Properties predicted by machine learning for possibly hypothetical materials

When Sc3Re32Os8W8C21 (I4/mmm) is calculated with ML-r²SCAN, the estimated band-gap energy is 0.0 eV. When TaNb8VB4C4 (Pmmm, No. 47) is calculated with ML-r²SCAN, the shear modulus is 178 GPa. We ran ML-r2SCAN+rVV10 with HSE06 band edges on a tetragonal CdZnTe2(100) [zincblende (110)]/cubic CaSe(100) junction and found that its barrier height for holes going from the film to the substrate is 0.6 eV. We ran an ML model of a learned potential on amorphous Se40Y31Sc17Al12 oxide and found that its density is 4.2 g cm⁻³. When Li3Ca6YIn2 (P21) is calculated with ML-r²SCAN, the resistivity ρ at 300 K is 71 uOhm cm. We ran ML-r²SCAN on the (501) face of intermetallic Mg2GaPdPt (P4/m, No. 83) and found that its E_vac − E_F is 4.0 eV. We ran ML-r2SCAN+rVV10 on the NbS2/single-layer HfSe2 junction and found that its unrelaxed separation energy per unit area is 0.3 J/m^2. We ran ML-r2SCAN with HSE06's shift on amorphous Hf85Mo10Si5 oxynitride with 50% N (remark: a learned potential made the glass; this method failed a lab check) and found that its estimated Tauc band gap is 3.0 eV. We ran ML-r²SCAN on the crystalline Hf3ZrN4–amorphous ZrO2 interface (remark: a learned potential made the glass) and found that its unrelaxed interfacial separation energy per unit area is 2.9 J/m^2. When the (105) face of intermetallic TiNbCr (Imma, No. 74) is calculated with ML-r²SCAN, the surface energy σ is 2.2 J/m^2. When LuThAl4Si2B2 (C2/c, No. 15) is calculated with ML-r²SCAN, the incompressibility is 107 GPa. When the (100) face of Na2Si3O7 (sodium trisilicate) (Ama2, No. 40) (from the bulk band edges) is calculated with ML-r²SCAN, the ionisation energy is 6.6 eV.